Machine-learned estimates follow: all values approximate what the named method would give, and none is a calculation or measurement. Some random noise has been added.

[surrogate HSE06] The pair binding strength (energy by which the neutral pair lies below its separate neutral constituents) for a single N atom replacing S paired with a single Ru interstitial at nearest-neighbour distance in zinc-blende ZnS is 3.2 eV.
System: the Na/Ge(110) interface with an interstitial Cr atom (remark: an idealized interface); functional: surrogate r2SCAN; interfacial dopant segregation energy: -1.2 eV.
For Ir(111) in contact with rock salt-type VN(001) across an interface containing 1/4 ML of S (remark: not checked against measurements), we find the surrogate r2SCAN relaxed separation energy per unit area to be 0.46 J/m².
We report the surrogate r2SCAN segregation energy (minimum dopant energy over interface sites minus its energy within the semiconductor) for Al at a site normally held by Ge at the Mo3Ge/Ge(111) interface (remark: an idealized interface) as -0.9 eV.
If surrogate r2SCAN is used for Ir(001) on scheelite-type LiYF4(112) with S at a coverage of 0.92 ML where the two meet (remark: not checked against measurements), the resulting work of separation is about 0.1 J/m².
Modelling the defect in Si made by adding an interstitial Fe atom to a vacant site bordered by four Ge in substitutional positions (remark: all defects neutral) with surrogate HSE06, one finds that the binding energy of the added interstitial is 3.2 eV.
In the surrogate HSE06 description of a cluster of one Bi and two In substituted next to a vacancy in Si (Fd-3m) (remark: all defects neutral), the cumulative binding energy is 5.4 eV.
At the surrogate HSE06 level, the binding energy (separated minus paired, all defects neutral) for C at an interstitial site adjacent to Au at a site normally held by Ge in Ge (Fd-3m) is about 1.18 eV.
The surrogate r2SCAN solute segregation energy (energy with the dopant at its preferred interface site less that with it in the semiconductor) for the Au_i defect at an interface site in the SrSi/Ge(001) stack (remark: an idealized interface) is -3.5 eV.
Using surrogate HSE06, we find that the neutral complex binding energy for an interstitial Fe atom with an interstitial S atom as its nearest neighbour in α-quartz SiO2 is 3.6 eV.
